Properties predicted by machine learning for possibly hypothetical materials (not calculations).

| Formula | Symmetry | Method | Frohlich constant for electrons |
|---|---|---|---|
| Li14 N6 O3 V2 | P-3, no. 147 | ML-DFT (r2SCAN) | 3.49 |
| O8 Pd3 Ti1 | Pm, no. 6 | ML-DFT (r2SCAN) | 0.82 |
| Cd1 Li4 O6 Y2 | Fd-3m, no. 227 | ML-DFT (r2SCAN) | 2.34 |
| Ba2 Br1 H1 O1 | P2_12_12, no. 18 | ML-DFT (r2SCAN) | 3.7 |
| Gd2 O7 Si2 | C2/m, no. 12 | ML-DFT (r2SCAN) | 4.4 |
| Ca2 N4 W1 Zn1 | Pmn2_1, no. 31 | ML-DFT (r2SCAN) | 2.09 |
| Li2 O2 | Immm, no. 71 | ML-r²SCAN+rVV10 and r²SCAN | 3.64 |
| Bi1 Br1 O2 Sr1 | Cmcm, no. 63 | ML-DFT (r2SCAN) | 3.05 |